Compound & Symmetry & Case & Functional & Remark & (0/-1) defect level above the top of the valence band [eV] \\
\hline
MgSnAs2 & I-42d & Al on Sn's site & ML-r²SCAN+rVV10 with HSE06 band edges & further charges may be stable & 0.0 \\
RbMgP$_{3}$O$_{9}$ & P$\bar{6}$c2 & Mg$_{Rb}$ & ML-r²SCAN with HSE06 band edges & further charges may be stable & 6.2 \\
KBe2P3O10 & C2/c & K on P's site & ML-HSE06 & further charges may be stable & 2.8 \\
ordered AlAs$_{0.5}$Sb$_{0.5}$ & P$\bar{4}$m2 & As$_{i}$ & ML-r²SCAN with HSE06 band edges & further charges may be stable & 0.6 \\
CdGa$_{4}$Sb$_{4}$Te & R3m & Sb$_{Te}$ & ML-r²SCAN+rVV10 with HSE06 band edges & further charges may be stable & 0.0 \\
K6Si2O7 & P21/c & N on O's site & ML-DD-RSH-CAM & further charges may be stable & 4.8 \\
Cu$_{2}$SiSe$_{3}$ & Cc & P$_{Si}$ & ML-r²SCAN with HSE06 band edges & further charges may be stable & 0.7 \\
TlPt$_{2}$Se$_{3}$ & P$\bar{3}$m1 & N$_{Se}$ & ML-HSE06 & further charges may be stable & 0.6 \\
Tm$_{4}$ScInSn$_{2}$Te$_{3}$S$_{10}$ & Pnma & Te$_{In}$ & ML-r²SCAN+rVV10 with HSE06 band edges & further charges may be stable; 4f levels left out & 1.0 \\
CaHg4F10 & I4/m & F vacancy & ML-HSE06 & further charges may be stable & 3.4 \\
Li$_{2}$LuSiN$_{3}$ & C2/m & V$_{N}$ & ML-r²SCAN with HSE06 band edges & further charges may be stable & 3.7 \\
ordered Mg$_{0.125}$Cd$_{0.875}$Te & F$\bar{4}$3m & N$_{Te}$ & ML-r²SCAN+rVV10 with HSE06 band edges & further charges may be stable & 0.1 \\
AlSb & P6$_{3}$mc & N$_{Sb}$ & ML-r²SCAN+rVV10 with HSE06 band edges & further charges may be stable & 1.3 \\
CdGa$_{4}$As$_{4}$Se & R3m & C$_{As}$ & ML-DD-RSH-CAM & further charges may be stable & 0.0 \\
ScAl$_{3}$Te$_{6}$ & P$\bar{3}$1c & V$_{Al}$ & ML-DD-RSH-CAM & further charges may be stable & 0.7 \\
BaSi4O9 & P-6c2 & Al on Si's site & ML-r²SCAN with HSE06 band edges & further charges may be stable & 1.6 \\
Ag$_{2}$BeGeSe$_{4}$ & I$\bar{4}$ & As$_{Se}$ & ML-r²SCAN with HSE06 band edges & further charges may be stable & 0.9 \\
Ba2ZnUO6 & Fm-3m & N on O's site & ML-HSE06 & further charges may be stable & 1.5 \\
N$_{15}$H$_{13}$F & Cc & V$_{H}$ & ML-HSE06 & further charges may be stable & 2.8 \\
Ca2TiO4 & Pnma & As on O's site & ML-r²SCAN with HSE06 band edges & further charges may be stable & 3.4 \\
ordered Mg$_{0.5}$Cd$_{0.5}$Sb$_{2}$ & C222$_{1}$ & V$_{Cd}$ & ML-HSE06 & further charges may be stable & 0.1 \\
scheelite ZrGeO$_{4}$ & - & Al$_{Zr}$ & ML-r²SCAN with HSE06 band edges & further charges may be stable & 1.2 \\
Cs$_{9}$Li$_{2}$Nd$_{2}$Cl$_{17}$ & Imm2 & V$_{Li}$ & ML-DD-RSH-CAM & further charges may be stable; 4f levels left out & 2.7 \\
CdZn4O5 & I-4m2 & Li on Zn's site & ML-r²SCAN with HSE06 band edges & further charges may be stable & 0.2 \\